In place of calculations or measurements, all entries below give a machine-learned model's estimate of what the named method would yield. Some random noise has been added.

At the ML-estimated r2SCAN level, the interfacial segregation energy for the vanadium interstitial at the interface that Si(001) forms with Pb (remark: an idealized interface) is -0.41 eV.
For La substituting for Si adjacent to S at an interstitial site in zinc blende SiGe (F-43m, an ordered alloy), the E_bind (positive if bound) for neutral defects at the ML-estimated HSE06 level of theory is about 1.46 eV.
With exchange and correlation described by ML-estimated r2SCAN, the dopant segregation energy (best interface site relative to the semiconductor interior, negative if the interface is preferred) for a single Ga atom replacing Ge at the boundary between Ge(110) and a film of FeGe (remark: an idealized interface) is -0.42 eV.
For a single Ni interstitial added to a monovacancy with three Bi substituted in its first shell in germanium (Ge), the neutral-interstitial binding energy at the ML-estimated HSE06 level of theory is about 1.1 eV.
Property: segregation energy per dopant atom; system: VH2 (relaxed from COD 1538936) on Si(001) with Sn on a host lattice site at the interface (remark: an idealized interface); ML-estimated r2SCAN value: about -0.7 eV.
At the ML-estimated HSE06 level, the binding energy of the complex (energy cost of separating the pair) for neutral pair from neutral constituents for P on B's site next to Si on As's site in cubic BAs (F-43m) is about 2.6 eV.
Within the ML-estimated HSE06 approximation, the trapping energy (energy released when the neutral cluster binds one more neutral interstitial) for the GaV complex in diamond-cubic Ge (No. 227) after capturing a single C interstitial takes the value 4.6 eV.
The ML-estimated r2SCAN value of the segregation energy per dopant atom for Al occupying one Si site at the plane of contact between a-Y2O3 and SiGe(001) (remark: an idealized interface; a learned potential made the glass) is about -1.22 eV.
The table lists the ML-estimated r2SCAN work of adhesion (energy per area to part the interface into relaxed surfaces, leaving the impurity where the energy is lower) for the TiN(001)-on-Ta2C(01-11) (anti-CdI2 structure) interface carrying 6.7e14 atoms/cm² of Cl (remark: not checked against measurements) as 0.11 J/m².
Here the binding energy of the complex (energy cost of separating the pair) for neutral defects for interstitial Cr next to interstitial Ru in monoclinic ZrO2 (P21/c) is given by ML-estimated HSE06 as about 0.1 eV.
Applied to the Mn_Ge–Fe_i pair in zinc-blende Si0.5Ge0.5 (alloy with ordered site occupancy), ML-estimated HSE06 gives the E_b for neutral pair from neutral constituents (energy cost of separating the pair) as about 2.16 eV.
Estimated E_b for neutral pair from neutral constituents (> 0 is attractive) for Si at the O position next to interstitial C (Si_O–C_i) in B4 zinc(II) oxide (ML-estimated HSE06): 2.6 eV.
Q: What is the ML-estimated r2SCAN interface segregation energy (lowest-energy interface site minus semiconductor bulk site) for an extra Pd atom between lattice sites at an interface site in the YZn3/Si(110) stack (remark: an idealized interface)? A: -2.0 eV.
In the case of the Ag(111)/W-terminated WC(0001) (tungsten carbide structure) junction incorporating an amount of N equivalent to 0.86 ML (remark: this method has passed no lab check, and failed one on pairs that react), the interfacial work of separation (both surfaces relaxed, impurity retained by the one that binds it more strongly) from ML-estimated r2SCAN+rVV10 is 2.1 J/m².
At the ML-estimated r2SCAN level, the interfacial work of separation for Ag(111) on Nb2O5(111) (B-type pentoxide structure) with O at an areal density of 3.0 nm^-2 trapped beneath the film (remark: not checked against measurements) is 0.9 J/m².
With the ML-estimated r2SCAN+rVV10 functional, the interfacial work of separation for Al3Sc(111) on WSi-terminated W5Si3(110) (W5Si3 structure) with 6.7 atoms of N per square nanometre where the two meet (remark: this method has passed no lab check, and failed one on pairs that react) works out to 2.3 J/m².
